Surrogate-model predictions (not first-principles results).

ML-r²SCAN run on (112)-oriented perovskite samarium scandate surface (remark: 4f levels left out) finished: ionization energy = 6.3 eV